Estimated by a model fitted to DFT

Compound	Case	Method	Hopping barrier for long-range diffusion [eV]
monoclinic HfO2	diffusing B interstitials in charge state +1	ML-estimated HSE06	1.2